Neither calculated nor measured, every value below is a machine-learned model's estimate of what the named method would find. Some random noise has been added.

The incremental binding energy (separate cluster and interstitial minus the combined complex, all neutral) obtained with ML-estimated HSE for one tungsten atom in an interstitial position bound to the vacancy-dopant cluster Si3V in diamond-cubic Ge (Fd-3m) is about 4.0 eV.
The ML-estimated HSE number for the pairing energy (neutral pair from neutral constituents, positive = bound) of the sodium–aluminum complex (Na_Si–Al_Si) in diamond cubic elemental silicon (Fd-3m, cubic) is 1.2 eV.
For a nearest-neighbor V_Ge–F_Si pair in zinc-blende Si₀.₅Ge₀.₅ (No. 216, an ordered alloy), the ML-estimated HSE binding energy (positive if they attract) (between neutral defects) is 1.47 eV.
For a vacancy of Ge next to interstitial Mn in zinc-blende SiGe (F-43m, an ordered alloy), the ML-estimated HSE binding energy (positive if they attract) (between neutral defects) is about 2.9 eV.
The entry for a copper–calcium defect pair (Cu_Si–Ca_Ge) in zinc-blende SiGe (F-43m, modeled as an ordered alloy) records the ML-estimated HSE E_bind (positive means attraction) for neutral pair from neutral constituents as about 2.2 eV.
For reference, the ML-estimated HSE trap binding energy (last interstitial only, all species neutral, positive if trapped) for a single AsV defect in diamond cubic Si (Fd-3m, #227) after capturing the Zn_i defect is about 4.8 eV.
Checked the ML-estimated HSE binding energy (neutral pair from neutral constituents, > 0 is attractive) for O on Si's site next to interstitial Nb in diamond cubic Si (Fd-3m) and got about 2.1 eV.
